crystal; theory; barrier height Φ_Bn [eV]
Zr (0001) deposited on polar orthorhombic hafnia-type ZrO₂ (110); ML-r²SCAN+rVV10 with HSE06 band edges; 1.11
Zn(0001) on C(111) (diamond structure); ML-r²SCAN+rVV10 with HSE06 band edges; 3.74